# Approximate values from a learned model for materials that may not exist

Compound  Symmetry  Theory  Distance to the next conduction band [eV]
tetragonal TbLiS2  I41md  ML-r²SCAN  0.7